Estimates, from a fitted model

Columns: ML-estimated electron affinity χ [eV]; ML-estimated heat conductivity [W/(m K)]; ML-estimated atomic volume Ω [Å³ per atom]
ZrTl2SrS4 | 2.72 0.85 25.7
Ba3Ga4Te7Se2 | 3.73 0.70 32.8
CaAg0.97S0.03Sb | 3.23 1.32 24.6
MgS0.3Se0.7 | 3.01 3.20 19.85
Sb0.8Na1.2MgSn | 3.19 1.76 28.2
Ba2Mg3CdSe6 | 2.79 0.85 27.2
Cs4Ce3P4S18 | 3.16 0.88 28.3
K2NaP | 1.62 1.45 30.7
CsNi | 1.88 3.09 40.2
Sr4SiO6 | -0.98 1.66 14.79
EuSnI5 | 3.97 0.484 42.4
SnH5CI0.96Br2.04Mo2 | 3.81 1.27 18.28
CsSe | 1.38 0.69 43.9
ClF | 4.10 1.77 20.0
HgBi9Sb3Te19 | 4.61 0.86 32.8
MgTl2SiS4 | 3.55 0.66 24.3
V0.2Ge0.8O | 3.75 3.46 14.62
Ba2SiSe2O2 | 1.18 1.28 23.4
K2CuH12C4N8 | 2.94 1.86 10.99
CdH2IC2N3O (Pbcn, no. 60) | 2.90 1.32 15.24
AgGaSnS4 (Imma, no. 74) | 4.85 1.06 21.4
Hg0.85Cd0.15Se (F-43m, no. 216) | 4.86 0.80 28.2
Al0.04Ga0.96S | 3.90 8.3 21.6
ZnAs4S11 | 3.89 1.85 24.2